# ML estimates for possibly hypothetical materials

| crystal | space group | case | functional | ionization potential [eV] |
|---|---|---|---|---|
| BiCoBa2O6 | C2/m | (1 1 0) facet, from the bulk band edges | ML-HSE06 hybrid DFT | 5.09 |